amorphous Y21.7Si19.2O35.5N23.6 | an ML model of a learned potential | density (d) 4.25 g/cm³
amorphous Si31.7Mg2.4O65.9 | an ML model of a learned potential | density (d) 2.21 g/cm³
amorphous germanium-antimony-sulfur (13 at.% Ge, 13 at.% Sb and 74 at.% S) | an ML model of a learned potential | density (d) 2.87 g/cm³
amorphous Si25.8Sc11.6O49.4N13.1 | an ML model of a learned potential | density (d) 2.84 g/cm³
amorphous Al23.1Y16.1Ti2.1O50.5N8.2 | an ML model of a learned potential | density (d) 3.98 g/cm³
amorphous Si17.8Ta8.9Sc6.2O67.1 | an ML model of a learned potential | density (d) 3.87 g/cm³
amorphous Si20.1La11.5Al4.3O64 | an ML model of a learned potential | density (d) 3.75 g/cm³
amorphous Ge25Sb26S44Se5 | an ML model of a learned potential | density (d) 4.07 g/cm³
silicon titanium aluminum oxide glass (Ti/(Si+Ti+Al) = 0.08, Al/(Si+Ti+Al) = 0.05) | an ML model of a learned potential | density (d) 2.20 g/cm³
amorphous Si15.8Al11.8La5.5Sc3.7O63.2 | an ML model of a learned potential | density (d) 3.27 g/cm³
amorphous Si15Y13Al11.4O48.5N12.1 | an ML model of a learned potential | density (d) 3.68 g/cm³
amorphous germanium-silicon-arsenic-antimony (5 at.% Ge, 3 at.% Si, 84 at.% As and 8 at.% Sb) | an ML model of a learned potential | density (d) 4.73 g/cm³